These calculated values have been blurred a little, so none is exact

Compound & Space group & Case & Theory & Remark & Result \\
\hline
4H-SiC & P63mc & Al on Si's site next to Ge on Si's site & approximate HSE06 & - & transition level above valence band (0/-1) 0.34 eV \\
wurtzite AlN & - & C_N-Hf_Al complex & approximate HSE06 & - & association energy for C_N(-1) + Hf_Al(0) → C_N–Hf_Al(-1) 0.33 eV \\
wurtzite GaN & - & one C atom in place of a host N atom and Sc on the Ga sublattice on neighbouring sites & approximate HSE06 & the host may rearrange around C_N(+3) & binding energy (positive if they attract) (Fermi level at the valence band's top) 0.78 eV \\
theta-Al2O3 & C2/m & nearest-neighbor pair of N at an O site and substitutional F on the O sublattice & approximate HSE06 & - & +1/0 thermodynamic level below the CBM 4.8 eV \\
monoclinic HfO2 & P21/c & F interstitial beside a N_O substitution & approximate HSE06 & N_O–F_i(0) can rearrange into a lower defect; N_O–F_i can rearrange into a lower defect & transition level for 0/-2 relative to the VBM 1.83 eV \\
rutile (TiO2) & - & oxygen vacancy & approximate HSE06 & sensitive to the host's soft mode & +1/0 ionization level above the VBM 3.38 eV \\
wurtzite ZnO & - & Br atom at an interstitial site, q = +1 & approximate HSE06 & In r2SCAN a form with the displaced host atom further from the guest, or the host further rearranged, lies up to 0.2 eV below the lowest compact form & kinetic barrier to long-range diffusion (within the (0 0 1) plane) 0.79 eV \\
ZB InP & - & N on P's site next to O on P's site & approximate HSE06 & - & binding energy (attraction positive) for N_P(0) + O_P(0) → N_P–O_P(0) -0.1 eV \\
BAs & - & Fe interstitial in charge state 0, zinc-blende, unpaired electrons: 2 & approximate r2SCAN & - & activation energy for migration (in all three dimensions) 2.01 eV \\
diamond-cubic Ge & Fd-3m & Al-on-Ge substitution as a nearest neighbour of a single S atom replacing Ge & approximate HSE06 & - & E_B (neutral) 1.65 eV \\
YF3 & Pnma & Al migration by the interstitial mechanism, orthorhombic, charge +1 & approximate r2SCAN & - & hopping barrier for long-range diffusion (along [0 1 0]) 1.83 eV \\
diamond cubic Si & Fd-3m & interstitial Si & approximate HSE06 & - & ε(+2/0) − E_V 0.63 eV \\